Values estimated by a neural network for real and hypothetical materials (not calculations).

With ML-r²SCAN, we obtain for Cu1 In1 Y2 (P4/mmm, No. 123) a width of the magnon spectrum of 304 meV.